| crystal | space group | method | incompressibility [GPa] |
|---|---|---|---|
| beryllium antimonide | Ia-3, cubic | ML-r2SCAN+rVV10 | 69 |
| Lu6In5Pd | Cmmm | ML-r2SCAN | 71 |
| Fe2O(CoO4)2·7H2O | P-1 | ML-r2SCAN+U+rVV10 | 51.9 |
| Bi4Pb3Pt3 | P4/m, tetragonal | ML-r2SCAN | 74 |